Within ML-r2SCAN+rVV10, tetragonal ZnSb2 in P43212, tetragonal is found to have an electron effective mass me* along the c direction of 0.48 mₑ.